These calculated values have been blurred a little, so none is exact.

For a complex of C incorporated on the Si sublattice and B incorporated on the Si sublattice in quartz (O2Si) (P3221, #154), we find the approximate r²SCAN binding energy E_b (positive means attraction) for B_Si^{0} + C_Si^{0} -> (B_Si–C_Si)^{0} to be about 1.35 eV.
The approximate r²SCAN prediction for the binding energy E_b (positive means attraction) for N_O^{+3} + Si_Y^{+1} -> (N_O–Si_Y)^{+4} of a complex of Si incorporated on the Y sublattice and N incorporated on the O sublattice in cubic O3Y2 is about 1.47 eV.
Here the binding energy E_b (positive means attraction) for E_F at midgap for a complex of a missing O atom and In incorporated on the Hf sublattice in monoclinic HfO2 (P21/c, #14) is given by approximate HSE as about 0.9 eV.
Applied to Li on Al's site next to S on N's site in wurtzite AlN (P63mc), approximate PBE0 gives the binding energy E_b (positive means attraction) for Li_Al^{0} + S_N^{+1} -> (Li_Al–S_N)^{+1} as 1.1 eV.
